Learned estimates of DFT results for possibly hypothetical materials (not simulated directly).

GdAl3B4O12 (R32) was studied in ML-r2SCAN+U, where its effective mass of electrons in the (001) plane equals 43 mₑ.

Within ML-r2SCAN+rVV10, RhAg3Se3 (R3c) is found to have an effective mass of electrons in the (001) plane of 0.48 mₑ.

Within ML-r2SCAN, PbSr2HfO6 (R3) is found to have an effective mass of electrons in the (001) plane of 0.56 mₑ.

AgSrAs (P4/nmm) was studied in ML-r2SCAN, where its effective mass of electrons in the (001) plane equals 0.071 mₑ.

Within ML-r2SCAN, Li2Ca2HfPbO10 (R3) is found to have an effective mass of electrons in the (001) plane of 1.18 mₑ.

Zr6BeBa3Cl18 (R-3c) was studied in ML-r2SCAN+rVV10, where its effective mass of electrons in the (001) plane equals 18.2 mₑ.

Within ML-r2SCAN+rVV10, Tl3AsS3 (R3m) is found to have an effective mass of electrons in the (001) plane of 0.40 mₑ.

InClSnBr6 (P312) was studied in ML-r2SCAN+rVV10, where its effective mass of electrons in the (001) plane equals 0.56 mₑ.

CeAc3Rb4O8 (R-3m) was studied in ML-r2SCAN+U, where its effective mass of electrons in the (001) plane equals 0.66 mₑ.

NiBiClO6 (P-31c) was studied in ML-r2SCAN, where its effective mass of electrons in the (001) plane equals 1.05 mₑ.

K3GeF7 (P4/mbm) was studied in ML-r2SCAN, where its effective mass of electrons in the (001) plane equals 0.64 mₑ.

Within ML-r2SCAN, PdK3H7 (P4/mbm) is found to have an effective mass of electrons in the (001) plane of 0.97 mₑ.

Within ML-r2SCAN+U, RhCo2O4 (I41/amd) is found to have an effective mass of electrons in the (001) plane of 1.08 mₑ.

MgSi5AuSe8S (P-42m) was studied in ML-r2SCAN+rVV10, where its effective mass of electrons in the (001) plane equals 0.70 mₑ.

NiCaPBr (R-3m) was studied in ML-r2SCAN+rVV10, where its effective mass of electrons in the (001) plane equals 0.47 mₑ.

Within ML-r2SCAN+rVV10, AlMg2BiTe2 (P3m1) is found to have an effective mass of electrons in the (001) plane of 0.130 mₑ.